Predictions of a model fitted to DFT for known or invented materials (not calculations)

[ML-r²SCAN] La4NiIr in P21/m: density = 7.58 g/cc
[ML-r²SCAN] Rh5Mg2P in P4/mmm: (ρλ)_max (worst transport axis) = 12.6 ×10⁻¹⁶ Ω m²
[ML-r²SCAN] Ti4ZnPtN2 in P-6m2: DOS at E_F with SOC = 0.468 per eV per atom
[ML-r²SCAN] Si5Co2 in C2/c: R(450 nm) = 49.0 %
[ML-r²SCAN] Eu3ZnGa5FeNiIr in F-43m: reflectivity at the dip wavelength = 45.9 %
[ML-r2SCAN and r2SCAN+rVV10] Zn3BeSe4 in I-42m: optical reflectivity at photon energies below E_g = 0.182
[ML-r²SCAN] La6In4Fe7Pt7 in C2/m: ε_2^inter(3 eV) = 12.7
[ML-r²SCAN] Ba2PdAg2 in C2/m: Q_LSP (−ε′/ε″) at 633 nm = 0.17
[ML-r²SCAN] Ce2Au2Ga in C2/c: Debye temperature θ_D = 177 K
[ML-r2SCAN+rVV10 shifted to the HSE06 gap] C14H12Cl3N5Ru in C2/c: linear absorption coefficient (direct transitions, 589 nm) = 0.0 per μm
[ML-r²SCAN] Ba2H3I in P-3m1, (0001) slab: direction-averaged surface stress (tensile positive) = 0.06 N/m
[ML-r2SCAN with HSE06 band edges] ErAs/O-terminated diamond (100) metal-semiconductor junction (remark: this method failed a lab check; 4f levels left out): hole Schottky barrier = 1.79 eV
[ML-r²SCAN] HoGa in Cmcm: longitudinal speed of sound = 4.09 km/s
[ML-r2SCAN+rVV10 with HSE06 band edges] TiO2 (112) (I41/amd)/orthorhombic Si2CN4 (100) interface, fit 2: barrier height for electrons going from Si2CN4 to TiO2 = -3.46 eV
[ML-r2SCAN+rVV10] Cs3Sr2PaS6 in C2/m: hole DOS mass m_dh = 6.4 m₀
[ML-r2SCAN+rVV10] Y3NbGeP3Se15 in Imma: R(633 nm) = 28.9 %
[ML-r²SCAN] Mn2Ag3BS6 in C2: ε_2^inter(1.5 eV) = 3.71
[ML-r²SCAN] NdVCu3 in P63/mmc: longitudinal speed of sound = 4.41 km/s
[ML-r²SCAN] ZnMn6O13 in R-3, T/K = 300: frequency below which phonons contribute 90% of κ_L = 196 1/cm
[ML-r²SCAN] MgPd2Co5 in Immm: inverse volume compressibility = 151 GPa
[ML-HSE06] PbSm2O4 in Pnma (remark: 4f levels left out): estimated smallest direct gap = 4.02 eV
[ML-r²SCAN] TbCuIn in P-62m: R(650 nm) = 54.8 %
[ML-r2SCAN+rVV10] Ru (0001) coating on Ti2N (101) (anti-rutile type) (remark: this method failed a lab check): Young–Dupré contact angle = 79 deg